Rough figures, taken from calculations and perturbed at random.

Going by approximate r2SCAN with HSE06 band edges, the hole barrier for CaAg deposited on AlGaN2(000-1) (remark: this method failed its lab check) should be about 1.85 eV.
We consider Ru(10-11) (P63/mmc)/BAs(110) (F-43m) (remark: this method failed a lab check: a barrier's change between two metals on one substrate), for which the approximate r2SCAN+rVV10 with HSE06 band edges hole barrier is about 0.64 eV.
Approximate r2SCAN with HSE06 band edges puts the hole barrier for Nb3Rh on α-Ga2O3(11-20) (remark: this method failed its lab check) at 3.92 eV.
The approximate r2SCAN with HSE06 band edges data give the hole barrier for Cr3Si deposited on Si(110) as about 0.9 eV.
According to approximate r2SCAN with HSE06 band edges, the hole barrier for Rh2Si deposited on Si(001), with interfacial Be (remark: this method failed its lab check) equals 0.3 eV.
The hole barrier obtained with approximate r2SCAN+rVV10 with HSE06 band edges for Nb3S4(10-10) (P63/m)/HfS2(0001) (P-3m1) (remark: this method failed a lab check: a barrier's change between two metals on one substrate) is about 1.97 eV.
Modelling TiSi(110) (Pnma)/BaSnO3(110) (Pm-3m) (remark: this method failed a lab check: a barrier's change between two metals on one substrate) with approximate r2SCAN+rVV10 with HSE06 band edges, one finds that the hole barrier is about 3.31 eV.
For TiGe2(111) (Fddd)/AgTaF6(001) (P42/mcm) (remark: this method failed a lab check: a barrier's change between two metals on one substrate), approximate r2SCAN+rVV10 with HSE06 band edges gives the hole barrier as 3.2 eV.
Checked the approximate r2SCAN+rVV10 with HSE06 band edges hole barrier for TiSi2(111) (Fddd)/BaMg2As2(0001) (P-3m1) (remark: this method failed a lab check: a barrier's change between two metals on one substrate) and got 1.1 eV.
With the approximate r2SCAN with HSE06 band edges functional, the hole barrier for the a-ZrO2/crystalline ZrAlN2 interface, with 2 interfacial O atoms per nm² (remark: a learned potential made the glass; doubtful) works out to 4.5 eV.
Note on the 4H-SiC–a-Mg0.9Zr0.1O1.1 interface (remark: a learned potential made the glass): hole barrier with approximate r2SCAN with hybrid band edges is 2.59 eV.
[approximate r2SCAN+rVV10 with HSE06 band edges] The hole barrier for Hf(0001) (P63/mmc)/HgCdTe2(001) (P-4m2) [zincblende (100)] (remark: this method failed a lab check: a barrier's change between two metals on one substrate) is -0.18 eV.
Evaluating the hole barrier for BaAg5(11-21) (P6/mmm)/ZnGeN2(010) (Pna21) (remark: this method failed a lab check: a barrier's change between two metals on one substrate) with approximate r2SCAN+rVV10 with HSE06 band edges gives 1.64 eV.
Next is Ag(100) (Fm-3m)/CrSBr(001) (Pmmn) (remark: this method failed a lab check: a barrier's change between two metals on one substrate), where approximate r2SCAN+rVV10 with HSE06 band edges puts the hole barrier at 1.57 eV.
For the hole barrier of the Pb(100)/1L WS2 contact (remark: this method failed a lab check: a barrier's change between two contacts, against spectra), approximate r2SCAN+rVV10 with HSE06 band edges yields 2.5 eV.
For the hole barrier of PdCoO2 deposited on 4H-SiC(000-1) (remark: this method failed its lab check), approximate r2SCAN with HSE06 band edges yields 0.13 eV.
The approximate r2SCAN+rVV10 with HSE06 band edges data give the hole barrier for VN(100) (Fm-3m)/SiC(100) (F-43m) (remark: this method failed a lab check: a barrier's change between two metals on one substrate) as 1.8 eV.
